TaFe₅Ga₄ (space group #123) was studied in ML-r²SCAN, where its formation energy from the elements equals -0.02 eV atom⁻¹.
the (100) RaFe₂(Ta₂O₇)₂ surface (space group #2) (from the bulk band edges) was studied in ML-r2SCAN+U, where its ionization potential equals 7.14 eV.
amorphous Ti0.6B0.4O1.31N0.33 on 4H-SiC was studied in ML-r2SCAN with hybrid band edges (remark: a learned potential made the glass; this method failed a lab check), where its conduction band offset (Ti₀.₆B₀.₄O₁.₃₁N₀.₃₃ relative to 4H-SiC) equals -0.20 eV.
Within ML-r²SCAN, amorphous 32.9B₂O₃·63SiO₂·4.1K₂O (remark: a learned potential made the glass) is found to have a low-frequency dielectric constant of 4.02.
Within ML-r2SCAN+rVV10, the (001) surface of TlC6OF5 (space group P-1) (from the bulk band edges) is found to have an ionization potential of 5.96 eV.
Within ML-r²SCAN, crystalline HfNbN₂/amorphous ZrO₂ (remark: a learned potential made the glass) is found to have an unrelaxed work of separation of 1.81 J/m².
Within ML-r²SCAN, Li₆CeHfZrN₆ (space group #4) is found to have a bulk modulus B0 of 109 GPa.
Ce2AsTe2 (space group R-3m) was studied in ML-r²SCAN, where its bulk modulus B0 equals 22.5 GPa.